compound  space group  system  theory  unrelaxed formation energy [eV]
cubic Zn$_{3}$Sb$_{4}$O$_{6}$Br$_{6}$  I$\bar{4}$3m  neutral bromine vacancy ($\mathrm{V_{Br}}$), μ_Br at the Br-rich limit  ML-r2SCAN  3.40
tetragonal ordered InAgSe$_{0.5}$S$_{2.5}$  P$\bar{4}$m2  neutral indium vacancy ($\mathrm{V_{In}}$), μ_In at the In-rich limit  ML-r2SCAN  4.65
orthorhombic LuCdInS$_{4}$  Imma  neutral indium vacancy ($\mathrm{V_{In}}$), μ_In at the In-rich limit  ML-r2SCAN  6.5
rhombohedral Gd$_{3}$Mg$_{2}$Al$_{7}$  R$\bar{3}$m  neutral gadolinium vacancy ($\mathrm{V_{Gd}}$), μ_Gd at the Gd-rich limit  ML-r2SCAN  2.71